formula; symmetry; system; functional; ionization potential [eV]
orthorhombic CeCaBaO4; No. 26; (1 0 0) surface plane, from the bulk band edges; ML-hybrid DFT (HSE06); 4.87